Neither calculated nor measured, every value below is a machine-learned model's estimate of what the named method would find. Some random noise has been added.

For a cluster of three S and one Sb substituted next to a vacancy in silicon, the estimated HSE06 total complex binding energy (summed formation energies of the neutral constituents minus that of the neutral cluster) is about 9.9 eV.
Estimated HSE06 | a defect pair in SiGe, ordered as zinc blende (the real alloy is random) with P at a site normally held by Si next to interstitial Mn | pair binding energy (neutral charge states, negative if unbound) | 0.5 eV
If estimated HSE06 is used for germanium containing In at a site normally held by Ge and Mo occupying one Ge site as nearest neighbours, the resulting pair binding energy (neutral charge states, negative if unbound) is about 0.18 eV.
If estimated HSE06 is used for a substitutional Br atom paired with the Li interstitial at nearest-neighbour distance in Si (remark: all defects neutral), the resulting defect-pair binding energy is 0.53 eV.
This section concerns W at a site normally held by Si and Ni at an interstitial site in adjacent positions in the Si lattice, whose binding energy (drop in energy from two distant neutral defects to one neutral pair) in estimated HSE06 is about 2.7 eV.
The entry for a pair of adjacent defects in silicon comprising a substitutional Be atom and one Mo atom in an interstitial position records the estimated HSE06 binding energy (neutral pair relative to its separate neutral parts, positive if bound) as 2.30 eV.
Density functional theory with estimated HSE06 puts the defect binding energy (pair and separate parts all uncharged, positive means bound) for a defect pair in SiGe, ordered as zinc blende (the real alloy is random) with Ca on the Si sublattice next to B on the Ge sublattice at about 0.51 eV.
Going by estimated HSE06, the association energy (energy released on pairing, with all species neutral) for N occupying one Si site and the Fe_i defect on neighbouring sites in silicon should be 1.63 eV.
For the Pd-on-Ge substitution and a single H interstitial side by side in SiGe, ordered as zinc blende (the real alloy is random), we find the estimated HSE06 neutral complex binding energy to be 1.94 eV.
The estimated HSE06 binding energy (separated minus paired, all defects neutral) for a pair of adjacent defects in SiGe, ordered as zinc blende (the real alloy is random) comprising the Re_Ge substitutional defect and a vacancy left by a missing Si atom is 1.6 eV.
The pairwise binding energy obtained with estimated HSE06 for a single Zn atom replacing Ge with an extra Zr atom between lattice sites as its nearest neighbour in SiGe (remark: all defects neutral) is 2.52 eV.
The pair stabilization energy (energy saved by combining two neutral defects into a neutral complex) obtained with estimated HSE06 for a defect pair in silicon with an interstitial Ti atom next to the Mn-on-Si substitution is about 2.20 eV.
In this work, the pair binding energy for Hf substituting for Ge and a single O atom replacing Ge side by side in germanium (remark: all defects neutral) at the estimated HSE06 level is about 3.5 eV.
Estimated association energy (energy released on pairing, with all species neutral) for substitutional N with Ti on the Si sublattice as its nearest neighbour in Si (Fd-3m) (estimated HSE06): 2.31 eV.
